- (110)-oriented Y2BiGaO7 surface [P-1, No. 2]: ML-r2SCAN specific surface energy 1.1 J/m²
- ZrOsBe4 [F-43m], (311) surface: ML-r2SCAN specific surface energy 2.7 J/m²
- (100)-oriented YVMo surface [Imma, No. 74]: ML-r2SCAN specific surface energy 1.8 J/m²
- (13-3)-oriented AgMgGeSe3 surface [Cc, No. 9]: ML-r2SCAN specific surface energy 0.3 J/m²
- (101)-oriented K2ZnTe2 surface [Immm, No. 71]: ML-r2SCAN+rVV10 specific surface energy 0.3 J/m²
- Sc4NbN5 [C2/m], (31-2) surface: ML-r2SCAN specific surface energy 1.4 J/m²
- WNbTa [P4/mbm], (101) surface: ML-r2SCAN specific surface energy 3.0 J/m²
- KTbP2O7·2H2O [P21/c], (10-2) surface: ML-r2SCAN specific surface energy 0.4 J/m²
- LiAlF4 (lithium tetrafluoroaluminate) [I4_1/a, No. 88], (114) face: ML-r2SCAN specific surface energy 0.6 J/m²
- (010)-oriented Ba3Cu2Ni2Hg2Sb12 surface [Amm2, No. 38]: ML-r2SCAN+rVV10 specific surface energy 0.6 J/m²
- (211)-oriented Ti3Nb2Fe8Al2 surface [I-4, No. 82]: ML-r2SCAN specific surface energy 2.6 J/m²
- (001)-oriented (PAg4)2PaF7 surface [P2_1/c, No. 14]: ML-r2SCAN+rVV10 specific surface energy 0.5 J/m²
- (010)-oriented Ba5Si2N6 surface [P2_12_12_1, No. 19]: ML-r2SCAN specific surface energy 0.7 J/m²
- (105)-oriented V4CoIr3 surface [I4/mmm, No. 139]: ML-r2SCAN specific surface energy 2.8 J/m²
- La4Cu2Sn5 [C2/m], (40-1) surface: ML-r2SCAN specific surface energy 0.9 J/m²
- (001)-oriented Ca3Mg2Ga surface [Cmmm, No. 65]: ML-r2SCAN specific surface energy 0.7 J/m²
- Ti4Ni2O [R3m], (11-20) surface: ML-r2SCAN specific surface energy 2.2 J/m²
- Zr2Mn4Te3N6 [P-6m2], (0001) surface: ML-r2SCAN+rVV10 specific surface energy 0.1 J/m²
- (100)-oriented PdLa surface [C2/c, No. 15]: ML-r2SCAN+rVV10 specific surface energy 1.0 J/m²
- (110)-oriented Sc2O surface [Pnnm, No. 58]: ML-r2SCAN specific surface energy 1.5 J/m²
- Ni2Pd5 [I4/mmm], (110) surface: ML-r2SCAN specific surface energy 1.7 J/m²
- (101)-oriented EuBiBr surface [P4/nmm, No. 129]: ML-r2SCAN+rVV10 specific surface energy 0.4 J/m²
- (113)-oriented ordered ZrTiGe0.5Si0.5 surface [P4mm, No. 99]: ML-r2SCAN specific surface energy 2.1 J/m²
- (02-3)-oriented Y36Mo5SeO72 surface [P-1, No. 2]: ML-r2SCAN specific surface energy 1.0 J/m²
- (100)-oriented Mn2FeRh4As surface [P4/mmm, No. 123]: ML-r2SCAN specific surface energy 1.8 J/m²
- Ca2In3Cu [R-3m], (10-11) surface: ML-r2SCAN specific surface energy 0.7 J/m²
- Pd5Bi2 [C2/c], (10-1) surface: ML-RPBE specific surface energy 0.6 J/m²
- (110)-oriented TmRu4B4 surface [P2/m, No. 10]: ML-r2SCAN specific surface energy 2.5 J/m²
- KNb2S4 [Imm2], (051) surface: ML-r2SCAN+rVV10 specific surface energy 0.6 J/m²
- VNi14Si [P4/mmm], (110) surface: ML-r2SCAN specific surface energy 2.5 J/m²
- La2Mo2C3 [P21/c], (20-1) surface: ML-r2SCAN specific surface energy 1.5 J/m²
- (10-1)-oriented NiReTaO6 surface [C2/m, No. 12]: ML-r2SCAN+U specific surface energy 1.0 J/m²